Formula & Functional & Remark & n-type barrier height [eV] \\
\hline
film of TaN(11$\bar{2}$0) (P$\bar{6}$2m) on BaO$_2$(001) & ML-r²SCAN+rVV10 with HSE06 band edges & this method failed a lab check & 3.09 \\
film of W$_2$C(101) on hexagonal MoO$_2$(0001) & ML-r²SCAN+rVV10 with HSE06 band edges & this method failed a lab check & 0.65 \\
film of Ru(0001) on Zn$_2$SnO$_4$(010) [spinel (110)] & ML-r²SCAN+rVV10 with HSE06 band edges & this method failed a lab check & 0.33 \\
film of Hf$_5$Te$_4$(110) on SiS$_2$(010) & ML-r²SCAN+rVV10 with HSE06 band edges & this method failed a lab check & 0.62 \\
film of ZrRu(110) on GeSb$_2$Te$_4$(0001) & ML-r²SCAN+rVV10 with HSE06 band edges & this method failed a lab check & -0.06 \\
film of NbGa$_3$(001) on MgO(100) & ML-r²SCAN+rVV10 with HSE06 band edges & this method failed a lab check & 3.10 \\
Pm-3m YAg(100) on P21/c As2Se3(010) & ML-r²SCAN+rVV10 with HSE06 band edges & this method failed a lab check & 1.14 \\
film of TaO$_2$(110) on KMgH$_3$(110) & ML-r²SCAN+rVV10 with HSE06 band edges & this method failed a lab check & 0.80 \\
film of Zr(10$\bar{1}$1) on trigonal GeO$_2$(01$\bar{1}$1), lattice match 2 & ML-r²SCAN+rVV10 with HSE06 band edges & this method failed a lab check & 0.20 \\
P6/mmm ThNi2(10-11) on F-43m BN(110) & ML-r²SCAN+rVV10 with HSE06 band edges & this method failed a lab check & 2.89 \\
film of Ni$_3$Sn$_4$(100) on CaNb$_2$O$_6$(110) & ML-r²SCAN+rVV10 with HSE06 band edges & this method failed a lab check & 1.20 \\
P63/mmc Ti(0001) on P-3m1 Mg3Sb2(10-11) & ML-r²SCAN+rVV10 with HSE06 band edges & this method failed a lab check & -0.21 \\
Fd-3m LaPt2(110) on Fm-3m CdF2(111) & ML-r²SCAN+rVV10 with HSE06 band edges & this method failed a lab check & 0.14 \\
film of Au(110) on CuGaTe$_2$(110) & ML-r²SCAN+rVV10 with HSE06 band edges & this method failed a lab check & 0.81 \\
film of Pb(111) on Sb$_2$Se$_3$(101) & ML-r²SCAN+rVV10 with HSE06 band edges & this method failed a lab check & 0.13 \\
film of LuS(100) on cubic CaTiO$_3$(100) & ML-r²SCAN+rVV10 with HSE06 band edges & this method failed a lab check & 0.11 \\
film of TiN(100) on CaTiSiO$_5$(100) & ML-r²SCAN+rVV10 with HSE06 band edges & this method failed a lab check & 0.37 \\
film of Nb$_3$Si$_2$(110) on CdSnAs$_2$(110) & ML-r²SCAN+rVV10 with HSE06 band edges & this method failed a lab check & -0.28 \\
film of TiAl$_3$(001) on ZnSb$_2$O$_6$(100) & ML-r²SCAN+rVV10 with HSE06 band edges & this method failed a lab check & -0.59 \\
P63/mmc Zr(0001) on C2/m Ca3V2O8(11-2) & ML-r²SCAN+rVV10 with HSE06 band edges & this method failed a lab check & 0.55 \\
barium nickelate (10-10) contacted by titanium disilicide (001) [Fddd] & ML-r²SCAN+rVV10 with HSE06 band edges & this method failed a lab check & 0.49 \\
P63/mmc Zr2InN(0001) on P21/c ZrO2(110) & ML-r²SCAN+rVV10 with HSE06 band edges & this method failed a lab check & 0.67 \\
film of Ti$_3$Al(0001) on MgPdF$_6$(0001) & ML-r²SCAN+rVV10 with HSE06 band edges & this method failed a lab check & 0.76 \\
film of TaB$_2$(10$\bar{1}$1) on NaI(100) & ML-r²SCAN+rVV10 with HSE06 band edges & this method failed a lab check & 1.97 \\